Estimates from a network trained on simulations

strontium oxide [Fm$\bar{3}$m, No. 225], Mg atom occupying a Sr lattice site | ML-hybrid DFT (HSE06) (remark: further charges may be stable) | transition level above valence band (+1/0) 0.4 eV
Pt(111)/BaO-ended BaZrO$_{3}$(001) interface | ML-r2SCAN+rVV10 with HSE06 band edges | electron barrier 2.6 eV
a-Si–Ta–O–N (28.2 at.% Si, 6.2 at.% Ta, 53.2 at.% O and 12.5 at.% N) | ML-DFT (r2SCAN) (remark: a learned potential made the glass) | formation energy -2.5 eV/atom
Co$_{3}$Pt [Fm$\bar{3}$m, No. 225], (110)-oriented surface | ML-RPBE | adsorption energy of H by RPBE -0.4 eV
crystalline Ta3MoN4 on amorphous ZrO2 | ML-DFT (r2SCAN) (remark: a learned potential made the glass) | unrelaxed work of separation 1.4 J/m²
a-GaTe$_{4}$ | ML-hybrid DFT (HSE06) (remark: a learned potential made the glass) | estimated gap without tail states 1.3 eV
Be$_{3}$Se [R$\bar{3}$m, No. 166], (11$\bar{2}$0)-oriented surface | ML-r2SCAN+rVV10 | surface energy 0.5 J/m2
AuGa on H-terminated diamond(111) | ML-r2SCAN with HSE06 band edges (remark: this method failed a lab check) | electron barrier 4.8 eV
CdSe(0001)–Ru interface | ML-DFT (r2SCAN) | interface energy 1.4 J/m²
Br$_{3}$Cl$_{2}$Na$_{4}$Tl [P$\bar{6}$, No. 174], (21$\bar{3}$1)-oriented surface | ML-r2SCAN+rVV10 | ionization potential 5.9 eV
ferric vanadate [I$\bar{4}$, No. 82], Mg atom occupying a Fe lattice site | ML-hybrid DFT (HSE06) (remark: further charges may be stable) | transition level above valence band (0/-1) 0.9 eV
a-Al–Si–P–O–N (12.6 at.% Al, 12.6 at.% Si, 9.8 at.% P, 57.1 at.% O and 7.8 at.% N) | ML-r2SCAN+rVV10 (remark: a learned potential made the glass) | density 2.6 g/cm³